Estimates for ideal, clean interfaces

{"compound": "cubic NbC(100) on top of cubic Mo3Si(100)", "method": "ML-r²SCAN+rVV10", "work of separation [J/m²]": 2.69}
{"compound": "tetragonal CoSn2(110) on top of monoclinic NbAs2(20-1)", "method": "ML-r²SCAN+rVV10", "work of separation [J/m²]": 1.6}
{"compound": "hexagonal Ti(10-10) on top of orthorhombic Ca2Sn(001)", "method": "ML-r²SCAN+rVV10", "remark": "this method failed a lab check: work of separation", "work of separation [J/m²]": 1.91}
{"compound": "rhombohedral CaUO4(01-12) on top of cubic MgS(100)", "method": "ML-r²SCAN+rVV10", "work of separation [J/m²]": 0.6}
{"compound": "tetragonal ZrAl3(001) on top of rhombohedral LaCuO2(01-12)", "method": "ML-r²SCAN+rVV10", "remark": "this method failed a lab check: work of separation", "work of separation [J/m²]": 1.37}
{"compound": "rhombohedral BaNiF6(11-20) on top of rhombohedral RbNdS2(10-14)", "method": "ML-r²SCAN+rVV10", "work of separation [J/m²]": 1.03}
{"compound": "tetragonal MoO2(100) on top of rhombohedral CaCO3(10-14)", "method": "ML-r²SCAN+rVV10", "remark": "this method failed a lab check: work of separation", "work of separation [J/m²]": 0.81}
{"compound": "P-3m1 Ag2F(01-11) on Ima2 Ba2In2O5(100)", "method": "ML-r²SCAN+rVV10", "remark": "this method failed a lab check: work of separation", "work of separation [J/m²]": 1.41}
{"compound": "tetragonal HfO2(101) on top of cubic Mg3NF3(100)", "method": "ML-r²SCAN+rVV10", "work of separation [J/m²]": 1.33}
{"compound": "fcc Cu(110) on top of cubic Si(110)", "method": "ML-r²SCAN+rVV10", "remark": "this method failed a lab check: work of separation", "work of separation [J/m²]": 2.94}
{"compound": "cubic VN(100) on top of hexagonal Pt2Si3(0001)", "method": "ML-r²SCAN+rVV10", "work of separation [J/m²]": 1.58}
{"compound": "cubic AcH2(110) on top of orthorhombic W2C(010)", "method": "ML-r²SCAN+rVV10", "work of separation [J/m²]": 2.16}
{"compound": "η′-Cu6Sn5(100) on top of fcc Rh(111)", "method": "ML-r²SCAN+rVV10", "work of separation [J/m²]": 3.23}
{"compound": "Fm-3m LaMg3(110) on F-43m CdS(110)", "method": "ML-r²SCAN+rVV10", "remark": "this method failed a lab check: work of separation", "work of separation [J/m²]": 1.61}
{"compound": "cubic CoSi(100) on top of tetragonal Cs2HgO2(110)", "method": "ML-r²SCAN+rVV10", "remark": "this method failed a lab check: work of separation", "work of separation [J/m²]": 1.11}
{"compound": "R-3m NaRhO2(0001) on R-3m NiCl2(0001)", "method": "ML-r²SCAN+rVV10", "work of separation [J/m²]": 0.57}
{"compound": "orthorhombic PtSi(101) on top of fcc Ag(111)", "method": "ML-r²SCAN+rVV10", "work of separation [J/m²]": 2.14}
{"compound": "Fm-3m NbN(100) on R-3m NaScO2(0001)", "method": "ML-r²SCAN+rVV10", "remark": "this method failed a lab check: work of separation", "work of separation [J/m²]": 0.37}
{"compound": "Bi(0001) on CeO2(110) (fluorite structure)", "method": "ML-r²SCAN+rVV10", "remark": "this method failed a lab check: a work of adhesion's change between two substrates", "work of separation [J/m²]": 0.47}
{"compound": "P63/mmc NiSb(10-11) on Immm Na2PtO2(001)", "method": "ML-r²SCAN+rVV10", "remark": "this method failed a lab check: work of separation", "work of separation [J/m²]": 0.96}
{"compound": "Fe(110) on Sn-ended CaSnO3(010) (orthorhombic perovskite structure)", "method": "ML-r²SCAN+rVV10", "remark": "this method failed a lab check: a work of adhesion's change between two substrates", "work of separation [J/m²]": 2.4}
{"compound": "tetragonal Mo3B2(100) on top of cubic CsPbF3(110)", "method": "ML-r²SCAN+rVV10", "remark": "this method failed a lab check: work of separation", "work of separation [J/m²]": 1.18}
{"compound": "cubic BeS(110) on top of fluorite-type HgF2(110)", "method": "ML-r²SCAN+rVV10", "work of separation [J/m²]": 1.84}
{"compound": "hexagonal Zr5Si3(10-10) on top of tetragonal V3B2(201)", "method": "ML-r²SCAN+rVV10", "work of separation [J/m²]": 4.62}